Rough figures, taken from calculations and perturbed at random

formula & case & functional & remark & result \\
\hline
4H-SiC & Cl_C-F_i complex & approximate HSE06 & - & distance of the +2/+1 level below the conduction band 1.01 eV \\
monoclinic HfO2 & Zr_Hf substitution beside indium on the hafnium site & approximate HSE06 & - & 0/-1 thermodynamic level below the CBM 5.32 eV \\
wurtzite AlN & calcium replacing an aluminum atom next to a missing aluminum atom & approximate HSE06 & Ca_Al–v_Al(+1) can rearrange into a lower defect; the host may rearrange around Ca_Al–v_Al(+1); the host may rearrange around Ca_Al–v_Al(0); Ca_Al–v_Al can rearrange into a lower defect & distance of the +1/0 level below the conduction band 4.31 eV \\
diamond & nearest-neighbor pair of the carbon vacancy and magnesium in place of one carbon atom & approximate HSE06 & - & transition level below conduction band (+1/0) 4.96 eV \\